{"formula": "Rh₆H₁₀Cl₂HgN₂S₄", "sg": "P1̄", "xc": "ML-DFT-HSE06", "estimated electronic band gap [eV]": 1.54}
{"formula": "ZrI₂ (zirconium(II) iodide)", "sg": "P2₁/m", "xc": "ML-r2SCAN+rVV10", "remark": "without LO-TO splitting", "ω_max(Γ) [cm^-1]": 231}
{"formula": "CaTlSbTe3", "sg": "P21/m", "case": "Tl vacancy", "xc": "ML-DD-RSH-CAM", "remark": "further charges may be stable", "(-/0) CTL above the VBM [eV]": 0.00}
{"formula": "Bi₂S₃ (bismuth sulphide)", "sg": "C2/m", "case": "300 K", "xc": "ML-r2SCAN+rVV10", "lattice contribution to thermal conductivity in the isotopically pure limit [W/m-K]": 1.32}
{"formula": "Li₅Y₅Te₆S₄", "sg": "P2₁", "xc": "ML-r2SCAN+rVV10", "estimated electronic band gap [eV]": 1.50}
{"formula": "NaLaP₂S₆", "sg": "R32", "xc": "ML-r2SCAN+rVV10", "m_h [m_e]": 2.32}
{"formula": "SrCaRh₂O₆", "sg": "C2/m", "case": "Vac_O (q = 0) center, O-rich", "xc": "ML-DFT-r2SCAN", "E_form [eV]": 2.62}
{"formula": "(101̄1)-oriented LaMg₂Rh₉ surface", "sg": "R3̄m", "xc": "ML-DFT-r2SCAN", "work function φ [eV]": 3.51}
{"formula": "ScZr₁₄Ta", "sg": "Amm2", "xc": "ML-DFT-r2SCAN", "direction-averaged coefficient of linear thermal expansion (CLTE) at 300 K [10⁻⁶/K]": 7.5}
{"formula": "amorphous Ga36Sb20Se30Te14", "xc": "an ML model of a learned potential", "density ρ [g/cm^3]": 5.12}
{"formula": "monoclinic Ba₃P₁₄(010) grown on chalcopyrite CuAlTe₂(001)", "xc": "ML-r2SCAN+rVV10", "remark": "this method failed a lab check", "interfacial work of separation [J m-2]": 0.45}
{"formula": "NbRh6Ir2", "sg": "P-3m1", "case": "(0001) surface", "xc": "ML-DFT-r2SCAN", "work function φ [eV]": 5.08}